Surrogate-model predictions

{"formula": "SrTl(110) deposited on SrPd₂(110)", "xc": "estimated r2SCAN+rVV10", "separation work [J m⁻²]": 1.97}
{"formula": "hexagonal C(0001) deposited on Li₂CeP₂(0001)", "xc": "estimated r2SCAN+rVV10", "remark": "this method failed a lab check: work of separation", "separation work [J m⁻²]": 0.31}
{"formula": "Pm-3m YAg(110) on F-43m InAs(100)", "xc": "estimated r2SCAN+rVV10", "remark": "this method failed a lab check: work of separation", "separation work [J m⁻²]": 1.9}
{"formula": "PdF₄(110) deposited on La₄Ti₃O₁₂(0001)", "xc": "estimated r2SCAN+rVV10", "separation work [J m⁻²]": 1.41}
{"formula": "NaNO₃(101̄4) deposited on Sr₂Ge(010)", "xc": "estimated r2SCAN+rVV10", "separation work [J m⁻²]": 0.88}
{"formula": "Na₂PtO₂(011) deposited on SnO₂(110)", "xc": "estimated r2SCAN+rVV10", "separation work [J m⁻²]": 0.97}
{"formula": "P4/mmm TiAl(001) on Fd-3m ZnGa2O4(100)", "xc": "estimated r2SCAN+rVV10", "remark": "this method failed a lab check: work of separation", "separation work [J m⁻²]": 4.3}
{"formula": "Zr(0001)/Nb₂O₅(111)", "xc": "estimated r2SCAN+rVV10", "remark": "this method failed a lab check: a work of adhesion's change between two substrates", "ideal work of separation (W_sep) [J m⁻²]": 3.62}
{"formula": "Cr(110)/Sr-terminated SrSnO₃(010)", "xc": "estimated r2SCAN+rVV10", "remark": "this method failed a lab check: a work of adhesion's change between two substrates", "ideal work of separation (W_sep) [J m⁻²]": 1.43}
{"formula": "CoGa(111) deposited on SrY₂O₄(100)", "xc": "estimated r2SCAN+rVV10", "remark": "this method failed a lab check: work of separation", "separation work [J m⁻²]": 1.15}
{"formula": "V₃Sb(100) deposited on Ta₂C(101̄0)", "xc": "estimated r2SCAN+rVV10", "separation work [J m⁻²]": 5.49}
{"formula": "4H SiC(101̄0) deposited on BaPbO₃(110)", "xc": "estimated r2SCAN+rVV10", "separation work [J m⁻²]": 2.84}
{"formula": "SrPd₅(101̄0) deposited on Ni₃B(001)", "xc": "estimated r2SCAN+rVV10", "separation work [J m⁻²]": 4.39}
{"formula": "Sn(100)/Nb₂C(0001)", "xc": "estimated r2SCAN+rVV10", "remark": "this method has passed no lab check, and failed one on pairs that react", "ideal work of separation (W_sep) [J m⁻²]": 3.26}
{"formula": "Ta₅Ge₃(101) deposited on Na(111)", "xc": "estimated r2SCAN+rVV10", "separation work [J m⁻²]": 1.35}
{"formula": "AgInO₂(112̄0) deposited on cubic GaN(100)", "xc": "estimated r2SCAN+rVV10", "separation work [J m⁻²]": 1.85}
{"formula": "Nb₃Si(100) deposited on WO₃(001)", "xc": "estimated r2SCAN+rVV10", "remark": "this method failed a lab check: work of separation", "separation work [J m⁻²]": 2.57}
{"formula": "SmRh(111) deposited on PbF₂(111)", "xc": "estimated r2SCAN+rVV10", "remark": "this method failed a lab check: work of separation", "separation work [J m⁻²]": 1.89}
{"formula": "SrN₂O₆(100) deposited on Cu₂HgGeS₄(001)", "xc": "estimated r2SCAN+rVV10", "separation work [J m⁻²]": 0.28}
{"formula": "TaAs(001) deposited on In(101)", "xc": "estimated r2SCAN+rVV10", "separation work [J m⁻²]": 3.01}
{"formula": "Y₅Ge₃(101̄0) deposited on Na(100)", "xc": "estimated r2SCAN+rVV10", "separation work [J m⁻²]": 0.84}
{"formula": "Bi₂Ir₂O₇(111) deposited on tetragonal HfO₂(101)", "xc": "estimated r2SCAN+rVV10", "remark": "this method failed a lab check: work of separation", "separation work [J m⁻²]": 2.5}
{"formula": "InBi(001) deposited on ZrC(100)", "xc": "estimated r2SCAN+rVV10", "separation work [J m⁻²]": 0.79}
{"formula": "Be(0001)/SrO(001)", "xc": "estimated r2SCAN+rVV10", "remark": "this method failed a lab check: a work of adhesion's change between two substrates", "ideal work of separation (W_sep) [J m⁻²]": 0.75}
{"formula": "Zr(0001) deposited on Cu₂CdGeTe₄(103)", "xc": "estimated r2SCAN+rVV10", "remark": "this method failed a lab check: work of separation", "separation work [J m⁻²]": 2.64}
{"formula": "Cr₃C₂(100) deposited on ScPd₃(100)", "xc": "estimated r2SCAN+rVV10", "separation work [J m⁻²]": 3.83}
{"formula": "Zr(0001)/zinc blende-structured SiC(110)", "xc": "estimated r2SCAN+rVV10", "remark": "this method failed its lab check", "ideal work of separation (W_sep) [J m⁻²]": 4}
{"formula": "Mo(111) deposited on Sr(0001)", "xc": "estimated r2SCAN+rVV10", "separation work [J m⁻²]": 2.35}
{"formula": "Ce(111)/TiSi-terminated Ti₅Si₃(101̄1)", "xc": "estimated r2SCAN+rVV10", "remark": "this method has passed no lab check, and failed one on pairs that react", "ideal work of separation (W_sep) [J m⁻²]": 2.83}
{"formula": "Pnnm Zr2Se(010) on Immm Nb3B4(101)", "xc": "estimated r2SCAN+rVV10", "separation work [J m⁻²]": 3.91}
{"formula": "Ir(111) deposited on Pd₄S(100)", "xc": "estimated r2SCAN+rVV10", "separation work [J m⁻²]": 3.75}
{"formula": "Fm-3m NiSi2(110) on P63/mmc Os(10-11)", "xc": "estimated r2SCAN+rVV10", "separation work [J m⁻²]": 4.55}